Surrogate-model predictions for real and hypothetical materials (not first-principles results):

MoSi-ended A15-structured Mo3Si(001)/In(101) interface / ML-r2SCAN+rVV10 (remark: this method failed a lab check) / W_sep: 2.37 J/m²
Ag(001) on SnO2(110) (rutile structure) / ML-r2SCAN+rVV10 (remark: this method failed a lab check) / W_sep: 1.33 J/m²